Machine-learning estimates, not calculations

According to ML-estimated HSE06, the nearest-neighbour configuration of Sn at a site normally held by Al and a single O interstitial in α-Al2O3 has a binding energy (positive if they attract) (Sn_Al(-1) + O_i(-2) → Sn_Al–O_i(-3)) of 0.12 eV.
At the estimated HSE06 level, an interstitial Na atom and the Ag-on-Si substitution side by side in diamond cubic Si shows a binding energy (positive if they attract) (between neutral defects) of 1.14 eV.
According to estimated HSE06, the first-neighbour pair formed by one As atom in place of a host Sb atom and substitutional In on the Ga site in zinc-blende GaSb in F-43m has a binding energy for all-neutral constituents of 0.11 eV.
According to estimated HSE06, La substituting for Hf next to a F_i interstitial in m-HfO2 has a binding energy (positive if they attract) (La_Hf(0) + F_i(0) → La_Hf–F_i(0)) of 1.79 eV.
At the ML-HSE06 level, the first-neighbour pair formed by Si substituting for Zn and Ta on the Zn sublattice in wurtzite ZnO in P63mc shows a binding energy (positive if they attract) (Si_Zn(+2) + Ta_Zn(+2) → Si_Zn–Ta_Zn(+4)) of -1.68 eV.
At the surrogate HSE06 level, the Ca_B-La_B complex in h-BN in P63/mmc shows a binding energy of the complex formed via Ca_B(-1) + La_B(0) → Ca_B–La_B(-1) of 0.82 eV.
According to ML-estimated HSE06, an Ag_Si substitution next to an extra, interstitial Cr atom in beta-Si3N4 has a neutral binding energy of 5.74 eV.
According to estimated HSE06, interstitial Be next to interstitial Mn in wurtzite GaN in P63mc has a binding energy (positive if they attract) (Be_i(+2) + Mn_i(+1) → Be_i–Mn_i(+3)) of -0.55 eV.
According to ML-HSE06, Be on the In sublattice directly beside the In monovacancy in bixbyite In2O3 has a complex binding energy, Be_In(-1) + v_In(-2) → Be_In–v_In(-3) of 0.09 eV.
According to ML-HSE06, Ta on the C sublattice directly beside one Si atom in place of a host C atom in 4H-SiC has a neutral complex dissociation energy of 0.23 eV.
At the surrogate HSE06 level, an iron interstitial beside substitutional zinc on the hafnium sublattice in HfZrO4 in Pc (an ordered alloy) shows a neutral complex dissociation energy of 5.63 eV.
According to estimated HSE06, Sn at a site normally held by Si next to the V_O defect in α-quartz SiO2 has a binding energy of the neutral pair of 1.89 eV.
At the surrogate HSE06 level, the first-neighbour pair formed by one Cl atom in place of a host O atom and N at an interstitial site in tetragonal GeO2 shows a binding energy for E_F pinned at the valence band's top of -1.03 eV.